Machine-learning estimates, not calculations

At the ML-estimated HSE level, a vacancy of O next to interstitial Cr in α-quartz SiO2 [P3221] (remark: shallow levels aren't counted) shows a (4+/2+) transition level above the valence band of 0.64 eV.

At the ML-HSE level, the gallium–tungsten complex (Ga_{i}–W_{Ga}) in β-Ga2O3 [C2/m, no. 12] (remark: shallow levels aren't counted) shows a (5+/4+) transition level above the valence band of 1.46 eV.

At the ML-predicted HSE level, the yttrium–tin complex (Y_{Ti}–Sn_{Ti}) in rutile TiO2 shows an E_bind (Sn_{Ti}^0 + Y_{Ti}^1- ⇌ (Sn_{Ti}-Y_{Ti})^1-, > 0 is attractive) of -0.11 eV.

At the surrogate HSE level, the zinc–aluminum complex (Zn_{Si}–Al_{Si}) in diamond cubic Si [Fd-3m, no. 227] (remark: shallow levels aren't counted) shows a (0/1−) acceptor level above the valence band of 0.28 eV.